{"formula": "platinum(001) deposited on N-terminated ditantalum nitride (0001) (ε-Fe2N type)", "xc": "ML-r2SCAN+rVV10", "remark": "this method failed a lab check", "W_sep [J m⁻²]": 2.57}